Machine-learning estimates, not calculations

According to ML-estimated HSE06, the first-neighbour pair formed by the Br-on-N substitution and the Be-on-B substitution in h-BN [P63/mmc] has a binding energy with the Fermi level at the conduction band's bottom of 0.99 eV.
At the ML-HSE06 level, Co at an interstitial site paired with P on the Al sublattice at nearest-neighbour distance in α-Al2O3 shows a binding energy for P_Al(+2) + Co_i(+3) → P_Al–Co_i(+5) of -1.99 eV.
According to estimated HSE06, an extra, interstitial Cr atom paired with an extra, interstitial Na atom in diamond cubic Si [Fd-3m] has a binding energy (positive if they attract) (Cr_i(0) + Na_i(+1) → Cr_i–Na_i(+1)) of 0.3 eV.
At the surrogate HSE06 level, Zn on C's site next to interstitial C in 3C-SiC [F-43m] shows an energy gain upon Zn_C(+1) + C_i(+2) → Zn_C–C_i(+3) of 2.63 eV.